Approximate values from a learned model for possibly hypothetical materials (not simulated directly).

RuI2Sn3 (space group P4/mmm) by ML-DFT (r2SCAN) → reflection dip wavelength λ_dip 491 nm